Surrogate-model predictions

Crystal & Method & Remark & Result \\
\hline
film of Pnma ZrGe(001) on P6/mmm ThNi2(0001) & ML-r2SCAN+rVV10 & - & work of separation (WoS) 3.6 J/m2 \\
film of Ccce AuSn4(001) on P6_3/mmc Os(0001) & ML-r2SCAN+rVV10 & - & work of separation (WoS) 2.7 J/m2 \\
film of C2/m Ga2O3(100) on P4_2/mnm SnO2(100) & ML-r2SCAN+rVV10 & - & work of separation (WoS) 0.4 J/m2 \\
film of I4/mcm Ir3Si(110) on R-3 SbI3(01-12) & ML-r2SCAN+rVV10 & this method failed a lab check: work of separation & work of separation (WoS) 2.2 J/m2 \\
Sr(001) on Mo-ended SrMoO3(001) (cubic perovskite structure) & ML-r2SCAN+rVV10 & this method has passed no lab check, and failed one on pairs that react & interfacial cleavage energy 1.6 J/m2 \\
film of Cmcm CaAg(010) on Pnma NiSi(111) & ML-r2SCAN+rVV10 & - & work of separation (WoS) 2.2 J/m2 \\
film of Pm-3m SrHg(100) on Pm-3m KMgF3(100) & ML-r2SCAN+rVV10 & this method failed a lab check: work of separation & work of separation (WoS) 1 J/m2 \\
film of P-3m1 PtS2(0001) on P6_3mc AlN(0001)A & ML-r2SCAN+rVV10 & - & work of separation (WoS) 1.5 J/m2 \\
film of P-6m2 NbN(10-12) on Cmcm TaB(001) & ML-r2SCAN+rVV10 & - & work of separation (WoS) 4.6 J/m2 \\
film of Pnma Sr3SiO(100) on Fm-3m CaO(100) & ML-r2SCAN+rVV10 & - & work of separation (WoS) 0.4 J/m2 \\
Pnnm Bi2O2S(021) on Fm-3m K2PdCl6(111) & ML-r2SCAN+rVV10 & - & work of separation (WoS) 0.3 J/m2 \\
film of P6_3/mmc Cr2AlC(0001) on P6_3/mcm Ta5N6(0001) & ML-r2SCAN+rVV10 & - & work of separation (WoS) 2.8 J/m2 \\
P3121 BeF2(10-11) on Pm-3m ScF3(110) & ML-r2SCAN+rVV10 & - & work of separation (WoS) 0.8 J/m2 \\
Im-3m Mo(110) on Cmcm ZrSi2(001) & ML-r2SCAN+rVV10 & - & work of separation (WoS) 4.1 J/m2 \\
film of Cmcm Fe3Al2Si4(001) on I4/mcm TiSb2(110) & ML-r2SCAN+rVV10 & - & work of separation (WoS) 2.4 J/m2 \\
film of R-3m HgIn(01-12) on Fd-3m LiZn(110) & ML-r2SCAN+rVV10 & - & work of separation (WoS) 1.6 J/m2 \\
Fm-3m DyH2(111) on I41/amd MoB(001) & ML-r2SCAN+rVV10 & - & work of separation (WoS) 2.6 J/m2 \\
film of I-43d Cu15Si4(100) on I4/mmm PbF4(001) & ML-r2SCAN+rVV10 & this method failed a lab check: work of separation & work of separation (WoS) 3.3 J/m2 \\
Pm-3m CsAu(110) on Fm-3m Xe(110) & ML-r2SCAN+rVV10 & - & work of separation (WoS) 0.2 J/m2 \\
film of P6_3/mmc Tb(10-11) on P6_3/mmc Mg(10-10) & ML-r2SCAN+rVV10 & - & work of separation (WoS) 1.8 J/m2 \\
Pnma NiGe(011) on Pm-3m ZrRu(100) & ML-r2SCAN+rVV10 & - & work of separation (WoS) 3.8 J/m2 \\
film of Fm-3m LaSe(100) on I4/mmm Sr3Ti2O7(001) & ML-r2SCAN+rVV10 & this method failed a lab check: work of separation & work of separation (WoS) 0.8 J/m2 \\
Fm-3m Cu(111) on Pm-3m TiIr3(110) & ML-r2SCAN+rVV10 & - & work of separation (WoS) 3.9 J/m2 \\
film of Pnnm Pd2B(101) on Pm-3m LaB6(111) & ML-r2SCAN+rVV10 & - & work of separation (WoS) 2.1 J/m2 \\